compound  theory  grain boundary segregation free energy [eV]
Y in Al at 550 K  ML-r²SCAN  -0.93
Pt with Li in solid solution (900 K)  ML-r²SCAN  0.04
Al with Mo in solid solution (400 K)  ML-r²SCAN  -0.36
Ir with Ca in solid solution (850 K)  ML-r²SCAN  -1.47
Co in Pt at 400 K  ML-r²SCAN  0.04
Cu with As in solid solution (800 K)  ML-r²SCAN  -0.58
Tc in Al at 900 K  ML-r²SCAN  -0.27
W with Li in solid solution (600 K)  ML-r²SCAN  -0.83